Machine-learning estimates, not calculations

* 4H-SiC (space group P6_3mc, no. 186), F_C–S_C pair: ML-estimated DFT-HSE06 binding energy (positive if they attract) (F_C(-1) + S_C(0) → F_C–S_C(-1)) 1.66 eV
* monoclinic HfO2 (space group P21/c), Se on O's site next to interstitial Li: ML-predicted DFT-HSE06 binding energy (positive if they attract) (Fermi level at the host's own trapped hole's level) -1.61 eV
* theta-Al2O3 (space group C2/m, no. 12), I_O–Co_i pair: ML-predicted DFT-HSE06 (remark: shallow levels aren't counted) transition level above valence band (+1/0) 5.19 eV
* Si (space group Fd-3m, no. 227), diffusion of silicon-site fluorine via silicon vacancies, diamond-cubic, q = 0: ML-estimated DFT-r2SCAN migration barrier 2.28 eV